Estimated by a model fitted to DFT

Compound	Method	Separation work [J/m2]
fcc Pt (111)/bcc Na (100)	ML-r2SCAN+rVV10	2.05